Within ML-HSE06 + SOC, an InAs1−xPx (x = 0.5625)/InxGa1−xAs (x = 0.875) heterostructure on Al0.125Ga0.875Sb(110) (remark: this method failed a lab check) is found to have an electron barrier from the first layer into the second of -0.19 eV. BaCr2SnS5 (I4/mmm) was studied in ML-r²SCAN, from the Fermi surface, where its mean plasma frequency equals 1.70 eV. Within ML-r²SCAN+rVV10 with HSE06 band edges, the Fm-3m Ca (110)/Fd-3m ZnGa2O4 (100) contact, coincidence cell 2 (remark: this method failed a lab check) is found to have an electron barrier of 0.14 eV. Within ML-r²SCAN, thallium tellurite (No. 147) is found to have an electronic permittivity by r2SCAN of 5.05. monolayer WSi2N4 contacted by Ru (11-20) was studied in ML-r²SCAN+rVV10 with HSE06 band edges (remark: this method failed a lab check), where its electron barrier equals 0.57 eV. Y in dilute solid solution in gold (No. 225) was studied in ML-r²SCAN, where its heat of solution from its element equals -2.72 eV. Within ML-r²SCAN+rVV10 with HSE06 band edges, Ia-3 Y2O3 (110) on top of Cmc2_1 SrBi2Ta2O9 (100) is found to have a valence offset (film less substrate) of 0.00 eV. Rh(111) on TaN-ended TaN(0001) (ε-TaN structure) was studied in ML-r²SCAN+rVV10 (remark: this method failed a lab check), where its work of separation equals 2.88 J/m². Within ML-r²SCAN+rVV10 with HSE06 band edges, Co (0001) in contact with Sr-terminated SrZrO3 (101) is found to have an electron barrier of 1.70 eV. Within ML-r²SCAN with hybrid band edges, amorphous Pr2Zr2O7 on monolayer WS2 (remark: a learned potential made the glass; this method failed a lab check; 4f levels left out) is found to have an electron barrier of 2.86 eV. Within ML-r²SCAN+rVV10, the titanium tin oxide Ti5Sn2O12 (No. 11) is found to have a formation energy of -2.90 eV per atom. MgCu2-type BaRh2 was studied in ML-r²SCAN, from the Fermi surface, where its mean plasma frequency equals 4.00 eV.